Estimates from a network trained on simulations for materials that may not exist (not calculations).

Compound & Space group & Case & Functional & Remark & Result \\
\hline
N$_3$H$_3$O$_3$F$_4$ & C2/c, No. 15 & - & ML-r²SCAN+rVV10 & - & electron effective mass 7.5 electron masses \\
a-Ge$_{51}$Si$_{15}$Se$_{34}$ & - & - & ML-r²SCAN+D3 & a learned potential made the glass & formation energy -0.08 eV/atom \\
amorphous Hf37Y23C22Si18 oxynitride with 37% N & - & - & ML-DFT-r2SCAN & a learned potential made the glass & static dielectric constant 16.6 \\
chromium iridium silicide (Cr$_{11}$IrSi$_{12}$) & P1, No. 1 & - & ML-r²SCAN, quasi-harmonic to first order & - & mean linear thermal expansion at 300 K by r2SCAN 9.7 10⁻⁶/K \\
film of GaSb(111)A (F$\bar{4}$3m) on Ge(100) (Fd$\bar{3}$m) & - & - & ML-r²SCAN+rVV10 with HSE06 band edges & - & valence offset (film less substrate) -0.16 eV \\
calcium copper niobium oxide (Ca$_2$CuNbO$_6$) & P2$_1$/c, No. 14 & - & ML-DFT-r2SCAN & - & electronic permittivity by r2SCAN 7.94 \\
In(001)/1L BiOI & - & - & ML-r²SCAN+rVV10 & - & unrelaxed work of separation 0.30 J/m² \\
CaLaMgSbO6 & Pc & (010) surface & ML-DFT-r2SCAN & - & ionization energy 6.22 eV \\
magnesium mercury sulfide (MgHg$_2$S$_3$) & Imm2, No. 44 & Si replacing S (Si$_{S}$) & an ML model of the study of a defect (r²SCAN+rVV10, against HSE06's band edges) & further charges may be stable & defect's formation energy in mid-gap, under the growth that favours it 3.33 eV \\
gallium fluoride (GaF$_3$) & C2, No. 5 & - & ML-r²SCAN+U & - & hole mass 8.7 m_e \\
thallium gold selenide (Tl$_4$Au$_6$Se$_5$) & P31m, No. 157 & - & ML-HSE06 + spin-orbit coupling & - & hole mass 1.08 m_e \\
HoTl(100) (Pm$\bar{3}$m) on a NbN(100) (Fm$\bar{3}$m) substrate & - & - & ML-r²SCAN+rVV10 & this method failed a lab check & work of separation 2.64 J/m² \\